Surrogate-model predictions

At the estimated HSE06 hybrid DFT level, a nearest-neighbor S_O–Y_Hf pair in m-hafnia shows a pair binding energy (S_O[+4] + Y_Hf[-1] ⇌ (S_O-Y_Hf)[+3], positive means attraction) of 1.22 eV.